Values estimated by a neural network for materials that may not exist (not simulated directly):

With ML-r2SCAN meta-GGA, we obtain for Sn$_{2}$PdSc$_{3}$ (P6$_{3}$/mmc) an elastic constant (C44) of 39.8 GPa.
With ML-r2SCAN meta-GGA, we obtain for Mg$_{7}$Au$_{2}$Ge (I4/mmm) an elastic constant (C44) of 38.3 GPa.
With ML-r2SCAN meta-GGA, we obtain for ZnRuIrGe (F$\bar{4}$3m) an elastic constant (C44) of 93.7 GPa.
Calculations on Sr2MgSnN (P4/mmm) with ML-r2SCAN meta-GGA yield an elastic constant (C44) of 43.8 GPa.